Surrogate-model predictions

film of trigonal Ti₃O(101̄1) on zinc-blende ZnTe(110)
functional: surrogate r²SCAN+rVV10
remark: this method failed a lab check: work of separation
work per unit area to separate the interface into two free surfaces: 2 J/m2

film of rhombohedral B₆As(0001) on TiO₂(101) (I4₁/amd)
functional: surrogate r²SCAN+rVV10
work per unit area to separate the interface into two free surfaces: 2.3 J/m2

film of pyrochlore La₂Sn₂O₇(100) on tetragonal SrMoO₄(001)
functional: surrogate r²SCAN+rVV10
work per unit area to separate the interface into two free surfaces: 1.2 J/m2

film of tetragonal Mo₂B(101) on hexagonal NbB₂(112̄0)
functional: surrogate r²SCAN+rVV10
work per unit area to separate the interface into two free surfaces: 4.2 J/m2

film of fcc Co(111) on L-Mg₂NF(100)
functional: surrogate r²SCAN+rVV10
remark: this method failed a lab check: work of separation
work per unit area to separate the interface into two free surfaces: 1.6 J/m2

film of tetragonal FePt(001) on cubic ZrRh₃(111)
functional: surrogate r²SCAN+rVV10
work per unit area to separate the interface into two free surfaces: 4.5 J/m2

I4/mmm Y2BiO2(001) on P-3m1 Nd2O3(0001)
functional: surrogate r²SCAN+rVV10
remark: this method failed a lab check: work of separation
work per unit area to separate the interface into two free surfaces: 1.4 J/m2

film of rhombohedral PdCoO₂(011̄2) on monoclinic Bi₂Se₃O₁₀(110)
functional: surrogate r²SCAN+rVV10
remark: this method failed a lab check: work of separation
work per unit area to separate the interface into two free surfaces: 0.7 J/m2